Ba$_{14}$HfNb$_{6}$SiO$_{33}$ (P1), (111) surface plane by ML-r²SCAN+U => E$_{surf}$ 0.75 J/m2